Machine-learning estimates, not calculations

Formula & Space group & System & Functional & Remark & Result \\
\hline
CaF2 & Fm-3m & migration of interstitial lanthanum, fluorite-type, charge +3 & ML-estimated r2SCAN & - & rate-limiting migration barrier 3.09 eV \\
bixbyite In2O3 & - & Ge occupying one In site with P on the O sublattice as its nearest neighbour & surrogate HSE06 & shallow levels aren't counted & position of the +4/+2 level above the VBM 1.38 eV \\